These calculated values have been blurred a little, so none is exact.

For Cu with Tl in solid solution (650 K), the free energy of segregation to grain boundaries expected from approximate r²SCAN is about -0.6 eV.
Using approximate r2SCAN+rVV10 with HSE06 band edges, we find that the valence offset (film less substrate) for P4₂/mnm SnO₂(110) grown on P6₃/mmc InGaO₃(10-12) is -0.54 eV.
For the energy relative to the main interface site (in place of Ge, in the second atomic layer of Ge) for the Si₀.₅Ge₀.₅/Ge(001) heterojunction with an interfacial Ge or Si atom replaced by Zn (impurity sheet density 1.55×10¹⁴ cm⁻²) (remark: the alloy is an ordered stand-in), the approximate r²SCAN value is about 0.03 eV.
Question: For In₀.₂₅Ga₀.₇₅N on (0001) GaN with Bi substitution for N at the interface (impurity sheet density 2.85×10¹⁴ cm⁻²), what is the segregation energy (from the interior of In0.25Ga0.75N) in approximate r²SCAN? Answer: -0.1 eV.
If you need the hole barrier for a Pnma Ni₂Si(001) contact on F-43m LuNiSb(110) (remark: this method failed a lab check: a barrier's change between two metals on one substrate), approximate r2SCAN+rVV10 with HSE06 band edges gives 0.2 eV.
Our approximate PBE0 estimate of the binding energy (positive if they attract) (La_Zr(0) + Y_Zr(0) → La_Zr–Y_Zr(0)) for zirconium-site lanthanum adjacent to zirconium-site yttrium in zircon (ZrSiO₄) is about 0.4 eV.
For reference, the approximate HSE transition level above valence band (-1/-2) for silicon-site aluminum adjacent to a silicon-on-hafnium antisite in hafnium silicate (I4₁/amd) (remark: Al_Si–Si_Hf can rearrange into a lower defect) is about 5.34 eV.
Checked the approximate HSE transition level below conduction band (-1/-3) for hafnium-site barium adjacent to hafnium-site scandium in monoclinic hafnium oxide (P2₁/c) (remark: the host may rearrange around Ba_Hf–Sc_Hf(-1)) and got 3.1 eV.
For the binding energy (positive if they attract) (between neutral defects) for gallium-site magnesium adjacent to gallium-site tin in monoclinic gallium oxide, the approximate HSE value is 3.60 eV.
If you need the binding energy (positive if they attract) (between neutral defects) for Ge on Ga's site next to Mg on Ga's site in β-Ga2O3 (C2/m), approximate HSE gives about 3.25 eV.
For a system consisting of the AlSb/GaSb₀.₈₇₅As₀.₁₂₅ heterojunction, strained to GaSb (001), the approximate HSE06 + spin-orbit coupling electron barrier from the first layer into the second is about -0.34 eV.
Turning to a hafnium–oxygen divacancy in zircon-type hafnium silicate, the approximate HSE binding energy (positive if they attract) (between neutral defects) amounts to 6.0 eV.
The approximate PBE0 transition level above valence band (0/-1) for hafnium-site magnesium adjacent to hafnium-site scandium in hafnium oxide (Pca2₁) is 0.9 eV.
Modelling selenium on a lattice site adjacent to tin on a lattice site in diamond cubic silicon (Fd-3m) with approximate HSE, one finds that the binding energy (positive if they attract) (between neutral defects) is 0.0 eV.
Entry for interstitial bromine at the interface of germanium grown on (111)-oriented silicon (impurity sheet density 1.95×10¹⁴ cm⁻²) (remark: another sort of site lies lower): approximate r²SCAN segregation energy (from the interior of Si) = -0.49 eV.
In this work, the work of separation for Ga(010) on MgF₂(100) (remark: this method failed a lab check: a work of adhesion's change between two substrates) at the approximate r2SCAN+rVV10 level is 0.6 J/m².
